Surrogate-model predictions

[ML-estimated HSE06] anatase TiO2, Lu on Ti's site next to Y on Ti's site: defect-pair binding energy for Lu_Ti(0) + Y_Ti(0) → Lu_Ti–Y_Ti(0) = 0.32 eV
[ML-predicted r2SCAN] zircon, ZrSiO4, Br(i)(-1): migration barrier = 0.16 eV
[estimated HSE06] bixbyite In2O3 (space group Ia-3), Ba on the In sublattice in the first coordination shell of interstitial Cu (remark: shallow levels aren't counted): transition level above valence band (+2/+1) = 0.62 eV
[ML-predicted HSE06] 2H-AlN, complex of Mo at an Al site and a Li_i interstitial (remark: shallow levels aren't counted): -1/-2 thermodynamic level below the CBM = 0.04 eV
[ML-predicted HSE06] alpha-quartz SiO2, nearest-neighbour pair of As substituting for Si and the Fe_i defect (remark: shallow levels aren't counted): location of ε(+1/0) above the valence band edge = 3.74 eV
[ML-HSE06] cubic diamond (C), complex of a vacancy on the C site and a N_i interstitial: binding energy associated with v_C(-1) + N_i(0) → v_C–N_i(-1) = 6.15 eV
[ML-HSE06] CaF2 (space group Fm-3m), Be_Ca-Cu_i pair: binding energy associated with Be_Ca(0) + Cu_i(+1) → Be_Ca–Cu_i(+1) = 1.09 eV
[ML-estimated HSE06] HfO2, interstitial Au atoms carrying total charge +2, monoclinic: energy barrier for diffusion (excluding formation) = 3.22 eV
[ML-estimated HSE06] zinc-blende SiC, single Cl atom replacing C and Al on the Si sublattice side by side (remark: shallow levels aren't counted): E(+1/0) − E_VBM = 2.07 eV
[estimated HSE06] cubic GaP, Na-on-Ga substitution with C substituting for P as its nearest neighbour: binding energy in the neutral charge state = 0.79 eV
[ML-HSE06] α-Al2O3, single Ni interstitial and a single Be atom replacing Al side by side (remark: shallow levels aren't counted): +3/+2 level, VBM-referenced = 0.33 eV
[ML-estimated HSE06] sinoite (Si2N2O), substitutional Al on the Si sublattice paired with substitutional Ta on the Si sublattice: fixed-charge binding energy for Al_Si(-1) + Ta_Si(+1) → Al_Si–Ta_Si(0) = 0.89 eV